Throughout this document, values are a machine-learned model's estimates of what the named functional would produce, not calculations or measurements. Some random noise has been added.

Density functional theory with estimated HSE06 puts the neutral-pair binding energy (positive when the pair is more stable than its separate neutral parts) for SnO2 containing Co at an interstitial site and a single Cl interstitial as nearest neighbours at about 2.3 eV.
The binding energy (drop in energy from two distant neutral defects to one neutral pair) for an interstitial Au atom in the first coordination shell of Sb substituting for Ga in InGaAs2 (P-4m2), according to estimated HSE06, is 1.1 eV.
Question: For a single Mo interstitial and a single Au interstitial side by side in InGaAs2 (P-4m2), what is the pair stabilization energy (energy saved by combining two neutral defects into a neutral complex) in estimated HSE06? Answer: about 0.7 eV.
For bulk 2H-MoS2 containing a single Ru interstitial and the Mo interstitial as nearest neighbours, the estimated HSE06 pair binding energy (neutral charge states, negative if unbound) is 1.5 eV.
For a system consisting of HfZrO4 containing Si at a site normally held by Zr and an interstitial O atom as nearest neighbours, the estimated HSE06 binding energy (neutral pair relative to its separate neutral parts, positive if bound) is 0.9 eV.
For the 1NN complex of Ge at a site normally held by Si with interstitial Sc in hafnon, HfSiO4, the estimated HSE06 complex binding energy (sum of the two neutral formation energies minus that of the neutral pair) is 1.4 eV.
For the binding energy (drop in energy from two distant neutral defects to one neutral pair) for diamond with one Li atom in an interstitial position sitting right next to B substituting for C, the estimated HSE06 value is 5.37 eV.
Q: What is the estimated HSE06 binding energy for an extra Nb atom between lattice sites immediately neighbouring the Au_i defect in zinc-blende AlAs (remark: all defects neutral)? A: 1.1 eV.
Method: estimated HSE06; property: neutral-pair binding energy; structure: Sr occupying one Mg site as a nearest neighbour of substitutional Ag on the Mg site in MgO (Fm-3m); value: 0.89 eV.
If you need the neutral binding energy (referenced to the two isolated neutral defects, positive if pairing is favoured) for the 1NN complex of the Ge_Al substitutional defect with a single Zn atom replacing La in LaAlO3, estimated HSE06 gives about 4.0 eV.
For the neutral-state binding energy of the first-neighbour pair formed by an added Ni atom on top of the layer and a single Al atom replacing Mo in monolayer MoS2, estimated HSE06 yields about 2.4 eV.
Question: For the first-neighbour pair formed by Ti at a site normally held by Ga and Sc at a site normally held by Ga in GaN, what is the neutral-pair binding energy (positive when the pair is more stable than its separate neutral parts) in estimated HSE06? Answer: 0.98 eV.
With the estimated HSE06 functional, the neutral-pair binding energy (positive when the pair is more stable than its separate neutral parts) for the first-neighbour pair formed by the O_i defect and Pd at an interstitial site in zinc-blende ZnS works out to about 2.4 eV.
For a system consisting of Cl substituting for N and the Ni_B substitutional defect on neighbouring sites in cubic BN (remark: all defects neutral), the estimated HSE06 binding energy is 1.09 eV.
The table lists the estimated HSE06 pair binding energy (energy of the isolated neutral defects minus that of the neutral pair) for Br occupying one O site and the P_Sn substitutional defect in adjacent positions in the SnO2 lattice as 1.71 eV.
Going by estimated HSE06, the binding energy (cost of moving the two defects far apart, all species neutral) for a single Ca atom replacing W next to Fe on the W sublattice in monolayer WS2 should be about 1.1 eV.
If estimated HSE06 is used for the nearest-neighbour pair of an added Ta atom on top of the layer and the As-on-Te substitution in monolayer MoTe2, the resulting binding energy (neutral pair relative to its separate neutral parts, positive if bound) is 0.5 eV.
The estimated HSE06 data give the pair binding energy (neutral charge states, negative if unbound) for an interstitial H atom and the N_i defect on neighbouring sites in anatase TiO2 as 3.4 eV.
